Neural-network predictions for known or invented materials (not first-principles results).

MoSe2 (0001)/GaAsO4 (0001) heterointerface
functional: ML-r2SCAN+rVV10 with HSE06 band edges
valence band offset ΔEv (positive if lower in GaAsO4): 3.19 eV